Rough figures, taken from calculations and perturbed at random

S at a site normally held by P next to a vacant P site in zinc-blende InP (F-43m) was studied in approximate HSE06 (remark: the host may rearrange around S_P–v_P(0)), where its transition level above valence band (+2/0) equals 0.87 eV.